Estimates for ideal, clean interfaces

crystal	theory	remark	ideal work of separation (W$_{sep}$) [J m-2]
film of face-centered cubic nickel (111) on PbFCl-type lanthanum fluorosulfide (001)	estimated r²SCAN+rVV10	this method failed a lab check: work of separation	1.9